Task: estimate the ML-r²SCAN with HSE06 band edges result for Ca vacancy in Sr2CaPbS4 [P2/m] (in the growth that favours it most) (remark: further charges may be stable).
Answer: formation energy (EF = Eg/2) -0.04 eV